# Predictions of a model fitted to DFT for real and hypothetical materials (not calculations)

## amorphous Nb₂O₅-doped WO₃ (3.1 mol% Nb₂O₅)
ML-r²SCAN+rVV10 results
remark: a learned potential made the glass
tensile modulus: 39.7 GPa